Surrogate-model predictions

Crystal & Method & Remark & Ideal work of separation (W_sep) [J m⁻²] \\
\hline
I4/mmm VNi3(112) on Pbcn MgNb2O6(100) & ML-r2SCAN+rVV10 & this method failed a lab check: work of separation & 1.2 \\
Co2FeSi(100) [Fm-3m] on top of TiN(100) [Fm-3m] & ML-r2SCAN+rVV10 & - & 3 \\
ZnSnF6(01-12) [R-3] on top of YF3(010) [Pnma] & ML-r2SCAN+rVV10 & - & 0.6 \\
TmIn3(100) [Pm-3m] on top of WS2(0001) [P6_3/mmc] & ML-r2SCAN+rVV10 & this method failed a lab check: work of separation & 0.8 \\
ScNiSb(110) [F-43m] on top of Cs2TeCl6(110) [Fm-3m] & ML-r2SCAN+rVV10 & - & 1.5 \\
Ca(100) [Fm-3m] on top of Hf(0001) [P6_3/mmc] & ML-r2SCAN+rVV10 & - & 1.9 \\
V(110) [Im-3m] on top of CuGaTe2(110) [I-42d] & ML-r2SCAN+rVV10 & this method failed a lab check: work of separation & 2.5 \\
HfTe5(010) [Cmcm] on top of Al(110) [Fm-3m] & ML-r2SCAN+rVV10 & - & 0.5 \\
Rb2HgO2(001) [I4/mmm] on top of In4Se3(010) [Pnnm] & ML-r2SCAN+rVV10 & - & 0.3 \\
TbTe(100) [Fm-3m] on top of CoB(001) [Pnma] & ML-r2SCAN+rVV10 & - & 2 \\
SrAg5(10-10) [P6/mmm] on top of CrN(100) [Fm-3m] & ML-r2SCAN+rVV10 & this method failed a lab check: work of separation & 1.4 \\
C2/m TaSb2(20-1) on I4/mcm Hf2Ge(211) & ML-r2SCAN+rVV10 & - & 2.2 \\